# Estimates from a network trained on simulations for real and hypothetical materials

We ran ML-r2SCAN on WMnIr (Imma) and found that its R(650 nm) is 60.1 %.
We ran ML-r2SCAN on Mn3Zn9Ni6As16Pt2 (R-3m) and found that its R(650 nm) is 50.5 %.
We ran ML-r2SCAN on rhombohedral intermetallic BaLa2Y (R-3m) and found that its R(650 nm) is 63.5 %.
We ran ML-r2SCAN on Sc3Ni3Zn8 (Immm) and found that its R(650 nm) is 64.7 %.